Rough figures, taken from calculations and perturbed at random

We ran approximate DFT-HSE06 on Al on Sc's site next to Mg on Sc's site in cubic Sc2O3 (Ia-3) and found that its binding energy (positive if they attract) (Fermi level at mid-gap) is -0.29 eV.
When Ge on Al's site next to a vacancy of Al in alpha-Al2O3 (R-3c) is calculated with approximate DFT-HSE06 (remark: Ge_Al–v_Al can rearrange into a lower defect), the transition level above valence band (0/-1) is 1.91 eV.
We ran approximate DFT-HSE06 on C on N's site next to Si on N's site in β-Si3N4 (P63/m) and found that its binding energy (positive if they attract) (between neutral defects) is 4.01 eV.
We ran approximate DFT-HSE06 on a vacancy of O next to a vacancy of O in rutile TiO2 (P42/mnm) (remark: sensitive to the host's soft mode) and found that its binding energy (positive if they attract) (v_O(0) + v_O(0) → v_O–v_O(0)) is 0.51 eV.
When W(i) diffusion in cuprite Cu2O (q = +2) is calculated with approximate DFT-r2SCAN (remark: At the lowest form or the saddle a carrier is only weakly bound, and spreads over much of the supercell; The lowest form's or the saddle's largest moves, in the smaller cell and then in HSE06, add up to over 0.8 Å, so HSE06's value is less sure), the migration barrier (in all three dimensions) is 1.03 eV.
When titanium on the silicon site complexed with a vacancy on the carbon sublattice in 4H-SiC (P63mc) is calculated with approximate DFT-HSE06, the binding energy (positive if they attract) (between neutral defects) is 2.12 eV.
When the vacancy complexed with the lithium interstitial in diamond cubic Si is calculated with approximate DFT-HSE06 (remark: the atom fills the vacancy), the transition level below conduction band (-1/-2) is 0.57 eV.
When hafnium on the yttrium site complexed with hafnium on the yttrium site in bixbyite Y2O3 is calculated with approximate DFT-HSE06, the binding energy (positive if they attract) (Hf_Y(0) + Hf_Y(+1) → Hf_Y–Hf_Y(+1)) is 0.12 eV.